Machine-learning estimates for materials that may not exist.

Ca2W3O8 (space group Cm), copper interstitial by an ML model of the study of a defect (r²SCAN, against HSE06's band edges, with one trapped carrier's self-interaction removed) (remark: further charges may be stable) => ΔEf of the defect at midgap under optimal growth conditions for its formation 1.86 eV
Cr-doped Cu at 900 K by ML-r2SCAN => ΔG_seg (bulk → GB) -0.30 eV
B35Co5Fe60 metallic glass by ML-r2SCAN (remark: a learned potential made the glass) => material density 7.12 g cm⁻³
TiAl(101) on La2SiO5(−101) (X1 oxyorthosilicate structure) by ML-r²SCAN+rVV10 with HSE06 band edges => n-type Schottky barrier height 1.96 eV
ZnSeSmO4 (space group C2/c) by ML-r2SCAN => electron effective mass m* 1.19 mₑ
ZnIr2S4 (space group Fd-3m), at 300 K by ML-r2SCAN => lattice thermal conductivity κ_pure of isotopically pure material 32.2 W/(m K)
NaSi5As2 (space group C2/m) by ML-r2SCAN (remark: without LO-TO splitting) => highest-frequency Γ mode without LO–TO splitting 494 cm^-1
Mo4RuSi3 (space group I4/mcm), (312) surface plane by ML-r2SCAN => ΔE_NH3* (r2SCAN) -1.25 eV
CrAg8In2 (space group C2/m) by ML-r2SCAN => unscreened plasma frequency 5.48 eV
Pnma Ca3AsN(110) on I4/m Nb21S8(110) by ML-r²SCAN+rVV10 (remark: this method failed a lab check) => work of separation W_sep 2.10 J/m^2
V4CP2 (space group Pbam) by ML-r2SCAN => unscreened plasma frequency 2.68 eV
wurtz-stannite Li2CdSnS4, arsenic replacing sulfur by ML-r²SCAN with HSE06 band edges (remark: further charges may be stable) => (0/-) acceptor level above the valence band 1.81 eV